Machine-learning estimates for known or invented materials.

When the BaSnO3/AgNbO3 heterojunction, pseudomorphic on Ca0.5Pb0.5ZrO3(001) is calculated with an ML model of a dielectric-dependent hybrid + SOC (remark: this method failed a lab check), the electron barrier from the first layer into the second is 0.0 eV.

We ran an ML model of a dielectric-dependent hybrid + SOC on the β-AlxIn1−xGaO3 (x = 0.5)/β-(AlxGa1−x)2O3 (x = 0.625) heterojunction, pseudomorphic on β-Al0.75In0.25GaO3(001) (remark: this method failed a lab check) and found that its electron barrier from the first layer into the second is 1.1 eV.

We ran an ML model of a dielectric-dependent hybrid + SOC on the β-AlxIn1−xGaO3 (x = 0.75)/β-Al0.5In0.25Ga1.25O3 heterojunction, pseudomorphic on β-Al0.25Ga1.75O3(−201) (remark: this method failed a lab check) and found that its electron barrier from the first layer into the second is -0.2 eV.

We ran an ML model of a dielectric-dependent hybrid + SOC on the β-(InxGa1−x)2O3 (x = 0.125)/β-Al1.25In0.5Ga0.25O3 heterojunction, pseudomorphic on β-Al0.75Ga1.25O3(001) (remark: this method failed a lab check) and found that its electron barrier from the first layer into the second is 0.6 eV.

We ran an ML model of a dielectric-dependent hybrid + SOC on LaLuO3/LaSc0.25Lu0.75O3 on SrZr0.25Sn0.75O3(001) (remark: this method failed a lab check) and found that its electron barrier from the first layer into the second is -0.2 eV.

We ran an ML model of a dielectric-dependent hybrid + SOC on the BaSnO3/CaxPb1−xSnO3 (x = 0.5) heterojunction, pseudomorphic on BiScO3(001) (remark: this method failed a lab check) and found that its electron barrier from the first layer into the second is 1.1 eV.

When the KxNa1−xTaO3 (x = 0.5)/NaNbO3 heterojunction, pseudomorphic on K0.5Na0.5TaO3(001) is calculated with an ML model of a dielectric-dependent hybrid + SOC (remark: this method failed a lab check), the electron barrier from the first layer into the second is -0.5 eV.

We ran an ML model of a dielectric-dependent hybrid + SOC on CaZrO3/SrSnO3 on Ca0.5Pb0.5Zr0.75Ti0.25O3(001) (remark: this method failed a lab check) and found that its electron barrier from the first layer into the second is -2.1 eV.

We ran an ML model of a dielectric-dependent hybrid + SOC on the Ba0.5Pb0.5Zr0.5Sn0.5O3/LaLuO3 heterojunction, pseudomorphic on SrSnO3(001) (remark: this method failed a lab check) and found that its electron barrier from the first layer into the second is 2.5 eV.

When β-Al0.25In0.5Ga1.25O3/β-Al1.25In0.25Ga0.5O3 on β-Ga2O3(−201) is calculated with an ML model of a dielectric-dependent hybrid + SOC (remark: this method failed a lab check), the electron barrier from the first layer into the second is 0.8 eV.

We ran an ML model of a dielectric-dependent hybrid + SOC on the β-AlInxGa1−xO3 (x = 0.25)/β-Al1.25In0.25Ga0.5O3 heterojunction, pseudomorphic on β-Al1.25In0.25Ga0.5O3(−201) (remark: this method failed a lab check) and found that its electron barrier from the first layer into the second is 0.1 eV.

We ran an ML model of a dielectric-dependent hybrid + SOC on the β-(InxGa1−x)2O3 (x = 0.125)/β-ScxIn1−xGaO3 (x = 0.75) heterojunction, pseudomorphic on β-Al0.5In0.25Ga1.25O3(−201) (remark: this method failed a lab check) and found that its electron barrier from the first layer into the second is 0.7 eV.

We ran an ML model of a dielectric-dependent hybrid + SOC on the NaSbO3/LaScO3 heterojunction, pseudomorphic on SrTiO3(001) (remark: this method failed a lab check) and found that its electron barrier from the first layer into the second is 3.7 eV.

We ran an ML model of a dielectric-dependent hybrid + SOC on the BaZrxTi1−xO3 (x = 0.25)/BaxPb1−xSnO3 (x = 0.5) heterojunction, pseudomorphic on PbTiO3(001) (remark: this method failed a lab check) and found that its electron barrier from the first layer into the second is -0.2 eV.

We ran an ML model of a dielectric-dependent hybrid + SOC on SrHf0.5Ti0.5O3/KTaO3 on LaInO3(001) (remark: this method failed a lab check) and found that its electron barrier from the first layer into the second is -0.9 eV.

We ran an ML model of a dielectric-dependent hybrid + SOC on the SrSnxTi1−xO3 (x = 0.25)/BaSnO3 heterojunction, pseudomorphic on KNbO3(001) (remark: this method failed a lab check) and found that its electron barrier from the first layer into the second is -0.6 eV.

When AgNbO3/YGaO3 on K0.5Na0.5Nb0.5Sb0.5O3(001) is calculated with an ML model of a dielectric-dependent hybrid + SOC (remark: this method failed a lab check), the electron barrier from the first layer into the second is 2.7 eV.

We ran an ML model of a dielectric-dependent hybrid + SOC on KTaO3/Ba0.5Sr0.5TiO3 on SrZrO3(001) (remark: this method failed a lab check) and found that its electron barrier from the first layer into the second is -0.2 eV.

We ran an ML model of a dielectric-dependent hybrid + SOC on KTaO3/Ba0.5Sr0.5ZrO3 on KTa0.5Sb0.5O3(001) (remark: this method failed a lab check) and found that its electron barrier from the first layer into the second is 1.6 eV.

We ran an ML model of a dielectric-dependent hybrid + SOC on the BiInO3/La0.5Y0.5Al0.75Lu0.25O3 heterojunction, pseudomorphic on LaScO3(001) (remark: this method failed a lab check) and found that its electron barrier from the first layer into the second is 2.4 eV.

We ran an ML model of a dielectric-dependent hybrid + SOC on the LaScO3/LaYO3 heterojunction, pseudomorphic on YScO3(001) (remark: this method failed a lab check) and found that its electron barrier from the first layer into the second is 0.6 eV.

We ran an ML model of a dielectric-dependent hybrid + SOC on the β-Ga2O3/β-AlInxGa1−xO3 (x = 0.25) heterojunction, pseudomorphic on β-Al0.5Ga1.5O3(−201) (remark: this method failed a lab check) and found that its electron barrier from the first layer into the second is 0.6 eV.

We ran an ML model of a dielectric-dependent hybrid + SOC on the SrZrxHf1−xO3 (x = 0.75)/KNbO3 heterojunction, pseudomorphic on LSAT(001) (remark: this method failed a lab check) and found that its electron barrier from the first layer into the second is -2.7 eV.

When the BaZrxTi1−xO3 (x = 0.25)/BaxPb1−xTiO3 (x = 0.5) heterojunction, pseudomorphic on LSAT(001) is calculated with an ML model of a dielectric-dependent hybrid + SOC (remark: this method failed a lab check), the electron barrier from the first layer into the second is 0.0 eV.

When SrZr0.25Ge0.75O3/KTaO3 on KNbO3(001) is calculated with an ML model of a dielectric-dependent hybrid + SOC (remark: this method failed a lab check), the electron barrier from the first layer into the second is -0.9 eV.

We ran an ML model of a dielectric-dependent hybrid + SOC on the SrHfxTi1−xO3 (x = 0.75)/Ba0.5Ca0.5Zr0.25Hf0.75O3 heterojunction, pseudomorphic on BaTiO3(001) (remark: this method failed a lab check) and found that its electron barrier from the first layer into the second is 0.8 eV.

We ran an ML model of a dielectric-dependent hybrid + SOC on the KTaxNb1−xO3 (x = 0.25)/SrZrxSn1−xO3 (x = 0.25) heterojunction, pseudomorphic on LaInO3(001) (remark: this method failed a lab check) and found that its electron barrier from the first layer into the second is 1.7 eV.

We ran an ML model of a dielectric-dependent hybrid + SOC on the LaGaxSc1−xO3 (x = 0.75)/KTaxNb1−xO3 (x = 0.5) heterojunction, pseudomorphic on SrTiO3(001) (remark: this method failed a lab check) and found that its electron barrier from the first layer into the second is -3.3 eV.

We ran an ML model of a dielectric-dependent hybrid + SOC on the LaxBi1−xLuO3 (x = 0.5)/KNbO3 heterojunction, pseudomorphic on KTaO3(001) (remark: this method failed a lab check) and found that its electron barrier from the first layer into the second is -2.0 eV.

When NaNbO3/Ba0.5Ca0.5Hf0.75Ti0.25O3 on CaZr0.75Ti0.25O3(001) is calculated with an ML model of a dielectric-dependent hybrid + SOC (remark: this method failed a lab check), the electron barrier from the first layer into the second is 1.1 eV.

When the β-Al1.5In0.25Ga0.25O3/β-Al0.5In0.25Ga1.25O3 heterojunction, pseudomorphic on β-Al0.25Ga1.75O3(010) is calculated with an ML model of a dielectric-dependent hybrid + SOC (remark: this method failed a lab check), the electron barrier from the first layer into the second is -0.8 eV.

We ran an ML model of a dielectric-dependent hybrid + SOC on the β-Al0.75In0.5Ga0.75O3/β-Ga2O3 heterojunction, pseudomorphic on β-AlIn0.5Ga0.5O3(−201) (remark: this method failed a lab check) and found that its electron barrier from the first layer into the second is -0.3 eV.